Estimated by a model fitted to DFT

Calculations on cubic ScSe (100) with a tetragonal Ta5Si3 (110) overlayer with ML-predicted r2SCAN+rVV10 yield a work of separation per unit area of 2 J/m².